compound, space group, theory, remark, result
monolayer α-In2Se3 (octahedral In down) on Zn(0001), -, ML-r2SCAN+rVV10, -, rigid work of separation 0.5 J/m^2
monoclinic vanadium niobium oxide VNb3O8, "P21/c, monoclinic", ML-r²SCAN, -, shear modulus of elasticity 88 GPa
HfW2 on a 3C-SiC (100) substrate, -, ML-r2SCAN with HSE06 band edges, this method failed a lab check, electron Schottky barrier 0.4 eV
Ag (111) deposited on SiO2 (100) (rutile structure), -, ML-r2SCAN+rVV10, this method failed a lab check, ideal work of separation 0.4 J/m^2
tetragonal intermetallic Ti8Al15Cu3Sn, "P4/mmm, tetragonal", ML-r²SCAN, -, incompressibility 119 GPa
NbN (100) contact to 1L-MoSSe (Se side down), -, ML-r2SCAN+rVV10, -, rigid work of separation 0.9 J/m^2
Ta (110) deposited on SrO-ended SrTiO3 (001) (cubic perovskite type), -, ML-r2SCAN+rVV10 with HSE06 band edges, -, electron Schottky barrier -0.1 eV
orthorhombic chromium ruthenium antimonide CrRu14Sb, "Amm2, orthorhombic", ML-r²SCAN, -, predicted bandgap energy 0.0 eV
orthorhombic hafnium nickel carbide Hf4NiC2, "Cmcm, orthorhombic", ML-r²SCAN, -, plasma energy ħω_p 3.2 eV
tetragonal BaGd2O2F4, "I4/mmm, tetragonal", ML-r²SCAN, -, incompressibility 105 GPa
rhombohedral strontium magnesium gold silicide SrMg2Au2Si2, "R-3m, rhombohedral", ML-r²SCAN, -, ΔH_f -0.5 eV per atom
Fe2CuGe2 on c-BN(001), -, ML-r2SCAN with HSE06 band edges, this method failed a lab check, electron Schottky barrier 3.3 eV